Machine-learning estimates, not calculations

Within ML-r²SCAN+rVV10, Ga(010)/VB(101) (remark: this method has passed no lab check, and failed one on pairs that react) is found to have a W_sep of 2.89 J m-2.